# ML estimates

ML-r2SCAN run on LiBaLaWO6 (R3), at 300 K finished: phonon thermal diffusivity D_ph = 0.60 mm²/s